These calculated values have been blurred a little, so none is exact.

For Fe in place of Ga or In at the interface of In0.25Ga0.75N on GaN(0001) (2.85×10¹⁴ per cm²) (remark: a nearly equal site gives another shift), approximate HSE06 hybrid DFT gives the change in the band offsets of In$_{0.25}$Ga$_{0.75}$N relative to GaN as about 0.0 eV.
The approximate r2SCAN meta-GGA data give the 3D migration barrier for Sn migration by the interstitial mechanism in Ge (Fd-3m, diamond-cubic, charge 0) (remark: The lowest form's or the saddle's largest moves, in the smaller cell and then in HSE06, add up to over 0.8 Å, so HSE06's value is less sure) as 0.9 eV.
Within the approximate PBE0 approximation, the (-1/-3) CTL above the VBM for the $\mathrm{F_{i}}$–$\mathrm{Sr_{Hf}}$ complex in baddeleyite-type HfO$_{2}$ (remark: Sr_Hf–F_i(-1) can rearrange into a lower defect; the host may rearrange around Sr_Hf–F_i(-1); Sr_Hf–F_i can rearrange into a lower defect) takes the value 2.10 eV.
Within approximate r2SCAN meta-GGA, the energy of an interstitial in bulk Ge relative to the main interface site for the Cu interstitial at the interface between Ge and the Si(111) substrate (areal density 1.95 × 10¹⁴ cm⁻²) (remark: another sort of site lies lower) comes to about 0.61 eV.
The binding energy for neutral defects (positive = bound) for the $\mathrm{V_{Si}}$–$\mathrm{S_{C}}$ complex in 4H-SiC (remark: S_C–v_Si can rearrange into a lower defect; v_Si can rearrange into a lower defect), according to approximate HSE06 hybrid DFT, is 6.66 eV.
The energy to transfer the dopant from the Si$_{0.5}$Ge$_{0.5}$ interior to the interface that approximate r2SCAN meta-GGA assigns to the Si$_{0.5}$Ge$_{0.5}$/Si(110) heterojunction with Te on an interfacial Ge or Si site (areal density 0.6 × 10¹⁴ cm⁻²) (remark: the alloy is an ordered stand-in) is about 0.07 eV.
When Pd migration by the vacancy mechanism in W (Im-3m, bcc, on W's site, paired with a vacancy of W) is treated with approximate r2SCAN meta-GGA, the activation energy of diffusion is 5.5 eV.
In the case of Sb for Si in plane 2 (site 3, with 2 Ge and 2 Si as neighbours) at a contact of amorphous Ti0.50(Si,Ge)0.50 on Si0.5Ge0.5, wide sample 6, the dopant segregation energy referenced to the bulk from approximate r²SCAN (VASP, relaxed) is -0.89 eV.
Approximate HSE06 hybrid DFT change in the band offsets of In$_{0.25}$Ga$_{0.75}$N relative to GaN for As_N at the In$_{0.25}$Ga$_{0.75}$N/GaN(0001) interface (areal density 2.85 × 10¹⁴ cm⁻²): about -0.14 eV.
As for $\mathrm{Ru_{i}}$ migration in hexagonal BN (P6$_{3}$/mmc, singly positive, unpaired electrons: 1) (remark: If the spin changes on the way, to 3 unpaired electrons, the barrier in r2SCAN could be as low as 1.15 eV; If the spin changes on the way, to 3 unpaired electrons, the barrier in HSE06 could be as low as 1.23 eV), the migration barrier within the (0 0 1) plane with approximate HSE06 hybrid DFT comes out at about 1.76 eV.
Going by approximate r2SCAN meta-GGA, the energy to transfer the dopant from the In$_{0.5}$Ga$_{0.5}$As interior to the interface for interstitial F at the In$_{0.5}$Ga$_{0.5}$As/InP(001) interface (areal density 1.43 × 10¹⁴ cm⁻²) should be about -0.18 eV.
For Si$_{0.5}$Ge$_{0.5}$ on Ge(001) with a substitutional Be impurity (Ge or Si site) at the interface (areal density 1.55 × 10¹⁴ cm⁻²) (remark: the alloy is an ordered stand-in), we find the approximate r2SCAN meta-GGA energy difference ΔE (Ge site in the bulk-like region of Si$_{0.5}$Ge$_{0.5}$ minus main interfacial site) to be 0.46 eV.
The short answer is that the approximate r2SCAN meta-GGA upper limit of the migration energy for three-dimensional diffusion for vacancy-mediated Mg diffusion on the Zn sublattice in ZnO (doubly negative) is about 1.0 eV.
